Estimated by a model fitted to DFT

Task: estimate the estimated r2SCAN+rVV10 result for an Ag(110)/KMgH3(100) stack (remark: this method failed a lab check: work of separation).
Answer: work of separation 0.71 J/m²

Task: estimate the estimated r2SCAN+rVV10 result for Pm-3n Nb3Au(100) on P42/mnm TaO2(110).
Answer: work of separation 2.59 J/m²

Task: estimate the estimated r2SCAN+rVV10 result for a CaTi2O4(010)/TiO2(110) (P42/mnm) stack (remark: this method failed a lab check: work of separation).
Answer: work of separation 1.57 J/m²

Q: What does estimated r2SCAN+rVV10 give for Cmcm ZrSi2(010) on C2221 Y3TaO7(010) (remark: this method failed a lab check: work of separation)?
A: The work of separation is 1.48 J/m².

Q: What does estimated r2SCAN+rVV10 give for a Sb2Te(0001)/Cs2PbCl6(110) stack (remark: this method failed a lab check: work of separation)?
A: The work of separation is 0.38 J/m².

Task: estimate the estimated r2SCAN+rVV10 result for a VTc(100)/Cu(110) stack.
Answer: work of separation 3.88 J/m²

Q: What does estimated r2SCAN+rVV10 give for a CoB(001)/Zr5Si3(0001) stack?
A: The work of separation is 4.2 J/m².

Q: What does estimated r2SCAN+rVV10 give for an Al(100)/ZnSnSb2(100) stack (remark: this method failed a lab check: work of separation)?
A: The work of separation is 0.93 J/m².

Q: What does estimated r2SCAN+rVV10 give for a Zr5Si3(0001)/YCuS2(001) stack (remark: this method failed a lab check: work of separation)?
A: The work of separation is 1.64 J/m².

Q: What does estimated r2SCAN+rVV10 give for P-3m1 SiTe2(0001) on C2/c Ba2ZnO3(001) (remark: this method failed a lab check: work of separation)?
A: The work of separation is 0.44 J/m².

Task: estimate the estimated r2SCAN+rVV10 result for an YGa2(10-11)/Zr3AlN(001) stack.
Answer: work of separation 2.39 J/m²

Task: estimate the estimated r2SCAN+rVV10 result for a Cr(100)/SrPd2(111) stack.
Answer: work of separation 2.03 J/m²

Task: estimate the estimated r2SCAN+rVV10 result for Pnna BiTaO4(010) on R-3 CaPtF6(01-12).
Answer: work of separation 0.27 J/m²

Q: What does estimated r2SCAN+rVV10 give for P-6m2 TaN(10-11) on Pm-3m SrTl(111)?
A: The work of separation is 2.29 J/m².

Q: What does estimated r2SCAN+rVV10 give for a Sb2TeSe2(0001)/Ba2ZnN2(101) stack?
A: The work of separation is 0.45 J/m².

Task: estimate the estimated r2SCAN+rVV10 result for a HfRu(100)/hexagonal La(0001) stack.
Answer: work of separation 4.22 J/m²

Q: What does estimated r2SCAN+rVV10 give for a TmIn3(111)/Zr2N2S(0001) stack (remark: this method failed a lab check: work of separation)?
A: The work of separation is 1.45 J/m².

Q: What does estimated r2SCAN+rVV10 give for an Y2C(0001)/La2O2S(01-11) stack (remark: this method failed a lab check: work of separation)?
A: The work of separation is 1.22 J/m².

Task: estimate the estimated r2SCAN+rVV10 result for a HfS3(001)/hexagonal GaN(11-20) stack.
Answer: work of separation 0.34 J/m²

Q: What does estimated r2SCAN+rVV10 give for a Ni2B(211)/ZrRh3(110) stack?
A: The work of separation is 4.07 J/m².

Task: estimate the estimated r2SCAN+rVV10 result for a V2C(010)/Ag(111) stack.
Answer: work of separation 2.54 J/m²

Task: estimate the estimated r2SCAN+rVV10 result for a Ni(110)/NbSe2(0001) stack.
Answer: work of separation 1.96 J/m²

Task: estimate the estimated r2SCAN+rVV10 result for a Ti2AlN(0001)/CaZnF4(001) stack (remark: this method failed a lab check: work of separation).
Answer: work of separation 2.37 J/m²

Q: What does estimated r2SCAN+rVV10 give for Fm-3m ScSb(100) on Pnnm RuSb2(101) (remark: this method failed a lab check: work of separation)?
A: The work of separation is 1.34 J/m².